Estimates for ideal, clean interfaces

P6$_{3}$/mmc Hf$_{3}$Al$_{3}$C$_{5}$(0001)/P4/mmm Ba$_{2}$Nb$_{5}$O$_{9}$(001); ML-r2SCAN+rVV10; interface separation energy: 2.2 J/m^2
Pt$_{3}$Sn(111) deposited on rock salt-structured TaN(110); ML-r2SCAN+rVV10 (remark: this method has passed no lab check, and failed one on pairs that react); work of interfacial separation per unit area: 3.6 J/m^2